Estimates, from a fitted model

Columns: ML-estimated average atomic volume [Å³]; ML-estimated hardness [GPa]; ML-estimated highest Γ-point phonon frequency [cm⁻¹]; ML-estimated formation enthalpy [eV/atom]; ML-estimated thermal conductivity λ [W/(m K)]
CaHoSi4N7 is 11.3 17.4 1100 -1.5 5.3
SnY2 is 28 2.91 190 -0.73 3.8
Mg4Rb4I10O is 37 0.77 360 -1.6 0.48
PbI2O6F2 is 15.4 2.10 800 -0.9 0.8
LaFe4Al8 (I4/mmm) is 15.4 8.3 400 -0.36 12
H12SiC3N is 9.7 1.12 3100 -0.22 2.3
BCrWO6 is 10.4 11.7 1300 -2.3 5.7
Ba8Ge33.34Si9.58Cu2.42Sn0.57 (Pm-3n) is 23 4.92 360 -0.28 8
Pb3I3BrO is 33 0.74 380 -0.9 0.33
BeCsN is 20 4.77 1000 -0.63 4.2
AuGa0.99Al0.01 is 17.2 1.92 200 -0.21 35
C5H8O2TeI4 (P21/c) is 17.9 1.12 3000 -0.22 1.5
Cs5CoHO4 is 25 1.65 1100 -1.4 0.67
SrTaTe2 is 29 2.23 190 -1.0 1.6
Cu2CsICl2 is 29 1.05 250 -1.1 0.31
Co4BSb3H4O12 is 11.5 4.03 2000 -1.4 1.6
V2MnSrCs2O8 is 17.1 3.60 940 -2.6 1.3
AgCoP2O7 is 11.5 7.0 1200 -2.0 2.3
Pb0.06Sn0.94 is 29 0.89 140 -0.04 24
Sb2In2S7H16N2F4 is 13.9 0.92 2400 -0.66 0.77
La5Rb3F18 is 16.7 1.90 390 -4.1 2.3
Ni7Ce3B2 is 13.7 6.8 560 -0.48 3.1
CuCd is 15.7 0.98 160 -0.04 170
AlSeBr3O2 is 26 1.53 940 -1.3 1.0
Ce2InSi2 is 24 4.60 350 -0.72 2.6
HfH10C4SeO2 is 10.4 1.79 3400 -0.53 1.6
VK2Br4 is 31 0.61 230 -1.7 0.8
PbCeCs4S6 is 35 1.34 370 -1.4 0.52
Ti4CoSm2Ge2 is 19.0 6.8 290 -0.61 3.7
Zr2Rb4Si3O12 is 14.9 6.9 1000 -3.1 2.5
CaKBr3 is 33 0.332 210 -2.3 1.0
Hf0.06Ti0.94P is 15.7 9.2 420 -1.3 17